Surrogate-model predictions

bulk 2H-MoS2, interstitial Be in the first coordination shell of a single O atom replacing S | surrogate HSE06 | energy gain upon O_S(0) + Be_i(+2) → O_S–Be_i(+2) 0.39 eV
monoclinic HfO2, Re replacing a Hf atom next to a S_O substitution | surrogate HSE06 | binding energy with the Fermi level at the conduction band's bottom 1.19 eV